Estimated by a model fitted to DFT

Within ML-predicted r2SCAN+rVV10, a Fm-3m ScB12(111)/P6/mmm ScB2(10-11) junction is found to have a separation work of 4.4 J m-2.